Estimates for ideal, clean interfaces

| compound | method | remark | ideal work of separation [J/m²] |
|---|---|---|---|
| Pd(111)/TaIr3(111) interface | ML-estimated r²SCAN+rVV10 | - | 5 |
| NbB(010)/HoHg(100) interface | ML-estimated r²SCAN+rVV10 | - | 3.5 |
| Im-3m Li(111) on P63/mmc BaNiO3(10-10) | ML-estimated r²SCAN+rVV10 | this method failed a lab check: work of separation | 2.1 |
| P4/nmm LiOH(001) on Ibam Ba2ZnSb2(010) | ML-estimated r²SCAN+rVV10 | - | 0.5 |
| RuAl(110) deposited on WO2(100) | ML-estimated r²SCAN+rVV10 | this method has passed no lab check, and failed one on pairs that react | 2.3 |
| Ti2O3(0001)/LaH2(111) interface | ML-estimated r²SCAN+rVV10 | - | 1.6 |
| β-W(110)/PtAl(100) interface | ML-estimated r²SCAN+rVV10 | - | 4 |
| CoSi(100)/RuTe2(100) interface | ML-estimated r²SCAN+rVV10 | this method failed a lab check: work of separation | 2 |
| Fm-3m NbN(100) on R-3m BaSiF6(11-20) | ML-estimated r²SCAN+rVV10 | this method failed a lab check: work of separation | 0.5 |
| Ag(111) deposited on Ta-terminated Ta2N(0001) | ML-estimated r²SCAN+rVV10 | this method has passed no lab check, and failed one on pairs that react | 3.2 |
| TmMg(100)/CrB4(101) interface | ML-estimated r²SCAN+rVV10 | - | 3.9 |
| Bi(0001) deposited on NbC(001) | ML-estimated r²SCAN+rVV10 | this method has passed no lab check, and failed one on pairs that react | 0.7 |
| cubic SrZrO3(100)/AgCuS(010) interface | ML-estimated r²SCAN+rVV10 | - | 0.7 |
| TaN(10-11) (P-62m)/cubic HfO2(111) interface | ML-estimated r²SCAN+rVV10 | this method failed a lab check: work of separation | 2 |
| Ca3Ti2O7(110)/CaWO4(001) interface | ML-estimated r²SCAN+rVV10 | - | 1 |
| PtGe2(101)/TiO2(110) (P42/mnm) interface | ML-estimated r²SCAN+rVV10 | this method failed a lab check: work of separation | 0.8 |